Surrogate-model predictions

At the ML-estimated HSE06 level, interstitial Ba diffusion in In2O3 in Ia-3 (bixbyite, charge +2) shows a long-range migration barrier of 1.99 eV. According to surrogate r2SCAN, interstitial Zr diffusion in Si in Fd-3m (diamond-cubic, charge +1) has a rate-limiting migration barrier of 2.37 eV. At the estimated r2SCAN level, Si in interstitial configuration in charge state -2 in YOF in R-3m (rhombohedral) shows an activation energy for migration of 1.64 eV. At the estimated r2SCAN level, migration of interstitial Se in GaP in F-43m (zinc-blende, charge -2) shows a diffusion barrier of 1.06 eV. At the ML-predicted r2SCAN level, the +3 state of the interstitial P atom in ZnTe in F-43m (zinc-blende) shows a migration barrier of 1.05 eV. According to ML-predicted r2SCAN, In on the Au site paired with a Au vacancy in Au (fcc) has an energy barrier for diffusion (excluding formation) of 0.87 eV. According to estimated HSE06, migration of interstitial P in Al2O3 in C2/m (θ-phase, charge +3) has a migration energy of 1.84 eV. At the ML-predicted r2SCAN level, mobile interstitial N, q = -1 in bixbyite Y2O3 shows a diffusion barrier of 1.45 eV. According to estimated r2SCAN, Sr on the Si site paired with a Si vacancy with charge -2 in SiC in P63mc (4H) has a hopping barrier for long-range diffusion of 4.1 eV. At the estimated r2SCAN level, W_int, q = +6 in ZnS in F-43m (zinc-blende) shows a long-range migration barrier of 1.97 eV. At the ML-estimated r2SCAN level, the Be interstitial, q = +2 in BN in F-43m (zinc-blende) shows an energy barrier for diffusion (excluding formation) of 1.57 eV. At the ML-r2SCAN level, As on the O site paired with a O vacancy in the -1 charge state in monoclinic ZrO2 shows a migration enthalpy of 2.9 eV. At the ML-predicted r2SCAN level, vacancy-assisted Br on O sites (with V_O), q = +3 in SiO2 (α-quartz) shows a hopping barrier for long-range diffusion of 3.65 eV. At the ML-r2SCAN level, Pd_Si bound to a nearest-neighbour Si vacancy in NiSi2 (fluorite-type) shows a migration barrier of 1.78 eV. According to ML-predicted r2SCAN, the +2 state of mobile interstitial Mn in AlN in P63mc (wurtzite) has an activation energy for migration of 1.96 eV. According to ML-predicted r2SCAN, interstitially diffusing Ti, q = +3 in β-Si3N4 has a migration barrier of 0.75 eV. According to surrogate r2SCAN, Al-site Ti with an adjacent Al vacancy in Al (fcc) has an activation energy for migration of 1.38 eV. At the ML-r2SCAN level, Sb atom at an interstitial site in the +3 charge state in ZnSe in F-43m (zinc-blende) shows a migration barrier of 1.18 eV. At the estimated r2SCAN level, W interstitial carrying total charge +2 in GaSb (zinc-blende) shows a migration barrier of 1.03 eV. According to ML-estimated r2SCAN, interstitial Se atoms carrying total charge -2 in HfO2 (monoclinic) has a migration barrier of 1.96 eV. According to ML-HSE06, Cd on the Ga site paired with a Ga vacancy [-4] in GaAs (zinc-blende) has a migration energy of 2.09 eV. According to ML-predicted HSE06, As(i) in the +1 charge state in MgO in Fm-3m (rock-salt) has a long-range migration barrier of 0.89 eV. At the ML-estimated r2SCAN level, migration of interstitial P in InGaZnO4 in P2/m (ordered crystalline, charge +3) shows a migration energy of 1.74 eV. At the surrogate r2SCAN level, vacancy-mediated In diffusion in Mo in Im-3m (bcc, on Mo's site, paired with a vacancy of Mo) shows a rate-limiting migration barrier of 1.72 eV. At the ML-predicted r2SCAN level, Br migration by the vacancy mechanism in Cu in Fm-3m (fcc, on Cu's site, paired with a vacancy of Cu) shows a migration energy of 0.78 eV. According to ML-predicted r2SCAN, C hopping via vacancies in La2O3 in P-3m1 (hexagonal, on La's site, paired with a vacancy of La, charge -2) has a diffusion barrier of 1.55 eV. According to estimated HSE06, the 0 state of mobile interstitial C in wurtzite ZnO has an activation energy for migration of 1.67 eV. According to ML-estimated r2SCAN, Ta migration by the interstitial mechanism in Cu2O in Pn-3m (cuprite, charge +4) has a long-range migration barrier of 0.99 eV. At the ML-estimated r2SCAN level, He(i) in the +2 charge state in zinc-blende AlAs shows a migration energy of 1.02 eV. At the ML-estimated r2SCAN level, F migration by the vacancy mechanism in TaC in Fm-3m (rock-salt, on Ta's site, paired with a vacancy of Ta) shows an activation energy for migration of 4.48 eV. At the ML-estimated HSE06 level, Ta migration by the interstitial mechanism in YF3 in Pnma (orthorhombic, charge +3) shows a migration barrier of 1.95 eV. At the estimated r2SCAN level, interstitial He diffusion in InGaAs2 in P-4m2 (ordered zinc-blende, charge +2) shows a migration barrier of 0.71 eV.